Sn3GaHf4 (I-42d)
functional: ML-DFT (r2SCAN)
bulk modulus (K): 115 GPa

Mn3Y3Sr2Ba (C2)
functional: ML-DFT (r2SCAN)
bulk modulus (K): 25 GPa

Mg6RhAu2 (P-3m1)
functional: ML-DFT (r2SCAN)
bulk modulus (K): 71 GPa

SrAgGa6 (P4/mmm)
functional: ML-DFT (r2SCAN)
bulk modulus (K): 64 GPa

C16H6SbN10 (P21/c)
functional: ML-r2SCAN+rVV10
bulk modulus (K): 12 GPa

Pd7GaAg4 (P-3m1)
functional: ML-DFT (r2SCAN)
bulk modulus (K): 150 GPa

Ru4Sc3P4 (Pnma)
functional: ML-DFT (r2SCAN)
bulk modulus (K): 193 GPa

HfYSb (P4/nmm)
functional: ML-DFT (r2SCAN)
bulk modulus (K): 88 GPa

ReYbSr2Se6 (Fm-3m)
functional: ML-DFT (r2SCAN)
bulk modulus (K): 57 GPa

Pt16Pd12Cu6Fe3Ti12 (P21/m)
functional: ML-DFT (r2SCAN)
bulk modulus (K): 207 GPa

Sc4Si (I4/m)
functional: ML-DFT (r2SCAN)
bulk modulus (K): 68 GPa

HfYSe2 (Pm)
functional: ML-DFT (r2SCAN)
bulk modulus (K): 95 GPa

InCuCa6 (I4/mmm)
functional: ML-DFT (r2SCAN)
bulk modulus (K): 24 GPa

Ru2MnSr6O12 (C2/m)
functional: ML-r2SCAN+U
bulk modulus (K): 126 GPa

Pt8Pd3Cu9CoZn3 (P4mm)
functional: ML-DFT (r2SCAN)
bulk modulus (K): 199 GPa

KSc(HAsO4)2 (Cc)
functional: ML-DFT (r2SCAN)
bulk modulus (K): 45 GPa

Sc4La6Se7S7 (Pm)
functional: ML-DFT (r2SCAN)
bulk modulus (K): 70 GPa

Ca2PtGe3 (Pnnm)
functional: ML-DFT (r2SCAN)
bulk modulus (K): 67 GPa

AgRh2Ba5 (I4/mcm)
functional: ML-DFT (r2SCAN)
bulk modulus (K): 22 GPa

EuRbSe2 (R-3m)
functional: ML-r2SCAN+rVV10
bulk modulus (K): 34 GPa

NiZrSi2 (Cmcm)
functional: ML-DFT (r2SCAN)
bulk modulus (K): 163 GPa

CoPd3Y2 (R-3m)
functional: ML-DFT (r2SCAN)
bulk modulus (K): 122 GPa

Sc4Te5Se (C2/m)
functional: ML-r2SCAN+rVV10
bulk modulus (K): 40 GPa

Mn8CuS16 (P-3m1)
functional: ML-r2SCAN+rVV10
bulk modulus (K): 39 GPa

PbCa2Ge (Amm2)
functional: ML-DFT (r2SCAN)
bulk modulus (K): 41 GPa

InAl5Si (P4/mmm)
functional: ML-DFT (r2SCAN)
bulk modulus (K): 74 GPa

Zn6PdRh5 (Cmmm)
functional: ML-DFT (r2SCAN)
bulk modulus (K): 192 GPa

ZnNi6P4 (P-6m2)
functional: ML-DFT (r2SCAN)
bulk modulus (K): 184 GPa

Pt5Pd2Y (Immm)
functional: ML-DFT (r2SCAN)
bulk modulus (K): 200 GPa

Cu6LuLaTe2S6 (P1)
functional: ML-DFT (r2SCAN)
bulk modulus (K): 67 GPa

PdCdAg2O4 (P2/c)
functional: ML-r2SCAN+U
bulk modulus (K): 120 GPa

Sc6Ni16Ga7 (Fm-3m)
functional: ML-DFT (r2SCAN)
bulk modulus (K): 151 GPa